Estimates for ideal, clean interfaces

formula & method & remark & work of separation [J m⁻²] \\
\hline
P63/mmc Ti2AlN(0001) on Pnna BiNbO4(010) & surrogate r2SCAN+rVV10 & this method failed a lab check: work of separation & 3.46 \\
CuZn(110) bonded to spinel-structured MgAl2O4(001) & surrogate r2SCAN+rVV10 & this method failed a lab check: a work of adhesion's change between two substrates & 0.59 \\
orthorhombic Ta5B6(010) deposited on tetragonal AgGaSe2(101) & surrogate r2SCAN+rVV10 & this method failed a lab check: work of separation & 1.74 \\
cubic TaIr3(100) deposited on tetragonal TiH2(101) & surrogate r2SCAN+rVV10 & - & 4.12 \\